Estimated by a model fitted to DFT

## rutile SnO2 (P42/mnm, no. 136), Cr_i-Fe_Sn associate
estimated HSE06 results
E_b ((Fe_Sn–Cr_i)^{0} from Fe_Sn^{0} + Cr_i^{0}, > 0 is attractive): 0.64 eV

## hexagonal GaN, N_i-Ni_Ga associate
ML-predicted HSE06 results
E_b ((Ni_Ga–N_i)^{-} from Ni_Ga^{-} + N_i^{0}, > 0 is attractive): 0.82 eV

## diamond cubic Si, Sc_Si-Pd_Si associate
ML-estimated HSE06 results
E_b ((Pd_Si–Sc_Si)^{0} from Pd_Si^{+} + Sc_Si^{-}, > 0 is attractive): 1.2 eV

## w-AlN, V_Al-Sb_Al associate
estimated HSE06 results
E_b ((Sb_Al–V_Al)^{-} from Sb_Al^{2+} + V_Al^{3-}, > 0 is attractive): 3.47 eV

## zinc-blende ZnSe, V_Zn-In_Zn associate
estimated HSE06 results
E_b ((In_Zn–V_Zn)^{0} from In_Zn^{+} + V_Zn^{-}, > 0 is attractive): 0.57 eV

## HfZrO4 (Pc, no. 7), Ta_Hf-B_Zr associate, chemically ordered alloy
surrogate HSE06 results
E_b ((B_Zr–Ta_Hf)^{4-} from B_Zr^{-} + Ta_Hf^{3-}, > 0 is attractive): 0.12 eV

## monoclinic ZrO2 (P21/c, no. 14), Co_i-F_O associate
estimated HSE06 results
E_b (neutral pair from neutral constituents, > 0 is attractive): 0.66 eV

## alpha-quartz SiO2 (P3221, no. 154), Na_Si-Mg_Si associate
estimated HSE06 results
E_b ((Mg_Si–Na_Si)^{-} from Mg_Si^{0} + Na_Si^{-}, > 0 is attractive): 3.98 eV

## bixbyite In2O3, H_i-C_i associate
estimated HSE06 results
E_b ((C_i–H_i)^{3+} from C_i^{2+} + H_i^{+}, > 0 is attractive): -0.23 eV

## molybdenite (MoS2) (P63/mmc, no. 194), F_i-Y_Mo associate
ML-estimated HSE06 results
E_b ((Y_Mo–F_i)^{2-} from Y_Mo^{-} + F_i^{-}, > 0 is attractive): 0.21 eV

## A-type La2O3, K_i-C_O associate
estimated HSE06 results
E_b (neutral pair from neutral constituents, > 0 is attractive): 2.52 eV

## beta-Si3N4 (P63/m, no. 176), La_Si-Hf_Si associate
ML-estimated HSE06 results
E_b ((Hf_Si–La_Si)^{0} from Hf_Si^{0} + La_Si^{0}, > 0 is attractive): 0.36 eV